Machine-learning estimates, not calculations

When Cu₂ZnSiTe₄(110) [I-42m] grown on KLaS₂(10-14) [R-3m] is calculated with ML-r2SCAN+rVV10, the work of separation is 0.52 J/m².
We ran ML-r2SCAN+rVV10 on Pm-3n V3Sb(100) on Fm-3m Ni(110) and found that its work of separation is 4.61 J/m².
When Co(10-10) [P6₃/mmc] grown on Rh(100) [Fm-3m] is calculated with ML-r2SCAN+rVV10, the work of separation is 4.34 J/m².
We ran ML-r2SCAN+rVV10 on LaZn(111) [Pm-3m] grown on Ti₃O(0001) [P-31c] and found that its work of separation is 2.89 J/m².
We ran ML-r2SCAN+rVV10 on ZrB₂(10-11) [P6/mmm] grown on Ni₃P(101) [I-4] and found that its work of separation is 3.84 J/m².
We ran ML-r2SCAN+rVV10 on P63/mmc TiSe(10-10) on P-3m1 Co2AlSi2(0001) and found that its work of separation is 1.23 J/m².
When FePt(001) [P4/mmm] grown on BaAgP(0001) [P6₃/mmc] is calculated with ML-r2SCAN+rVV10 (remark: this method failed a lab check: work of separation), the work of separation is 0.82 J/m².
We ran ML-r2SCAN+rVV10 on Fm-3m ScSb(100) on C2/m Ca3V2O8(100) (remark: this method failed a lab check: work of separation) and found that its work of separation is 0.86 J/m².
We ran ML-r2SCAN+rVV10 on LiTaO₃(11-20) [R3c] grown on In₂Si₂O₇(010) [C2/m] and found that its work of separation is 1.42 J/m².
We ran ML-r2SCAN+rVV10 on Y₂GeO₅(20-1) [C2/c] grown on Te₃SeO₈(001) [P-1] and found that its work of separation is 0.72 J/m².
When Pbam Ca2SnO4(010) on R-3m KLaS2(10-14) is calculated with ML-r2SCAN+rVV10, the work of separation is 0.79 J/m².
When Fm-3m NdSb(100) on P3121 Te(10-10) is calculated with ML-r2SCAN+rVV10 (remark: this method failed a lab check: work of separation), the work of separation is 0.83 J/m².
When Ta₂B(001) [I4/mcm] grown on CdS(110) [F-43m] is calculated with ML-r2SCAN+rVV10 (remark: this method failed a lab check: work of separation), the work of separation is 2.38 J/m².
When Nb₃Se₄(10-10) [P6₃/m] grown on ZrTe₂(0001) [P-3m1] is calculated with ML-r2SCAN+rVV10, the work of separation is 0.85 J/m².
When Ru(0001) [P6₃/mmc] grown on Nb₂B₃(010) [Cmcm] is calculated with ML-r2SCAN+rVV10, the work of separation is 4.92 J/m².
We ran ML-r2SCAN+rVV10 on Ag(100) [Fm-3m] grown on BaCu₂O₂(001) [I4₁/amd] (remark: this method failed a lab check: work of separation) and found that its work of separation is 1.14 J/m².